{"compound": "R-3m Sb2Te3(0001)/Ia-3d Y3Al5O12(100), lattice match 2", "method": "ML-r²SCAN+rVV10", "remark": "this method failed a lab check", "work of separation [J/m^2]": 0.5}
{"compound": "I4/mmm ZrH2(101) on Fm-3m Pt(111)", "method": "ML-r²SCAN+rVV10", "remark": "this method failed a lab check", "work of separation [J/m^2]": 4.0}
{"compound": "Pm-3n V3Ge(110)/P-42_1m BaS3(001)", "method": "ML-r²SCAN+rVV10", "remark": "this method failed a lab check", "work of separation [J/m^2]": 4.5}
{"compound": "Pm-3m FeCo(110)/Amm2 BaTiO3(010)", "method": "ML-r²SCAN+rVV10", "remark": "this method failed a lab check", "work of separation [J/m^2]": 1.5}
{"compound": "Pm-3m NbO(100)/Fd-3m Mg2GeO4(110)", "method": "ML-r²SCAN+rVV10", "remark": "this method failed a lab check", "work of separation [J/m^2]": 3.2}
{"compound": "Fm-3m RbBr(100) on Fm-3m Cu(100), fit 2", "method": "ML-r²SCAN+rVV10", "remark": "this method failed a lab check", "work of separation [J/m^2]": 0.5}
{"compound": "R-3m PtCoO2(0001)/P4/mbm Mo3B2(100)", "method": "ML-r²SCAN+rVV10", "remark": "this method failed a lab check", "work of separation [J/m^2]": 6.5}
{"compound": "Pm-3m MgAg(111) on C2/m In2Si2O7(110)", "method": "ML-r²SCAN+rVV10", "remark": "this method failed a lab check", "work of separation [J/m^2]": 1.6}
{"compound": "Pca2_1 ZrO2(100)/Fm-3m RbI(100)", "method": "ML-r²SCAN+rVV10", "remark": "this method failed a lab check", "work of separation [J/m^2]": 0.4}
{"compound": "F-43m ZnS(110) on Fd-3m Si(111)", "method": "ML-r²SCAN+rVV10", "remark": "this method failed a lab check", "work of separation [J/m^2]": 1.5}
{"compound": "Fm-3m Ba2MgWO6(110)/R-3m GaGeTe(0001), lattice match 2", "method": "ML-r²SCAN+rVV10", "remark": "this method failed a lab check", "work of separation [J/m^2]": 0.3}
{"compound": "P-3m1 TiTe2(0001)/Pm-3n Mo3Ge(100)", "method": "ML-r²SCAN+rVV10", "remark": "this method failed a lab check", "work of separation [J/m^2]": 1.6}
{"compound": "Pm-3m YZn(110)/I-42d SiO2(100)", "method": "ML-r²SCAN+rVV10", "remark": "this method failed a lab check", "work of separation [J/m^2]": 2.9}
{"compound": "I-42d AgAlSe2(103)/I-4 Cu2ZnSnSe4(100)", "method": "ML-r²SCAN+rVV10", "remark": "this method failed a lab check", "work of separation [J/m^2]": 1.2}
{"compound": "F-43m GaP(110)/I-4 BAsO4(100)", "method": "ML-r²SCAN+rVV10", "remark": "this method failed a lab check", "work of separation [J/m^2]": 0.4}
{"compound": "P4_2/mnm TaO2(100)/Fm-3m TiC(100)", "method": "ML-r²SCAN+rVV10", "remark": "this method failed a lab check", "work of separation [J/m^2]": 1.8}
{"compound": "Pm-3m VIr3(110) on Fm-3m CoSi2(111)", "method": "ML-r²SCAN+rVV10", "remark": "this method failed a lab check", "work of separation [J/m^2]": 4.7}
{"compound": "Pmmn CuTe(001)/Pmc2_1 InGaN2(010) [wurtzite (10-10)]", "method": "ML-r²SCAN+rVV10", "remark": "this method failed a lab check", "work of separation [J/m^2]": 0.5}
{"compound": "F-43m CdSe(110)/Immm Na2PtO2(001)", "method": "ML-r²SCAN+rVV10", "remark": "this method failed a lab check", "work of separation [J/m^2]": 0.4}
{"compound": "P-4m2 InGaAs2(100) [zincblende (110)]/Fm-3m Au(111)", "method": "ML-r²SCAN+rVV10", "remark": "this method failed a lab check", "work of separation [J/m^2]": 1.4}
{"compound": "Fm-3m Ag(100)/I4_1/amd BaCu2O2(100)", "method": "ML-r²SCAN+rVV10", "remark": "this method failed a lab check", "work of separation [J/m^2]": 1.1}
{"compound": "Fm-3m NbC(100) on I-42d CuInTe2(001)", "method": "ML-r²SCAN+rVV10", "remark": "this method failed a lab check", "work of separation [J/m^2]": 0.8}
{"compound": "Pna21 CdP2(100) on P63/mmc BaAgSb(11-20), fit 3", "method": "ML-r²SCAN+rVV10", "remark": "this method failed a lab check", "work of separation [J/m^2]": 0.8}
{"compound": "Fm-3m Pt(111) on P63/mmc PtSn(10-10)", "method": "ML-r²SCAN+rVV10", "remark": "this method failed a lab check", "work of separation [J/m^2]": 2.8}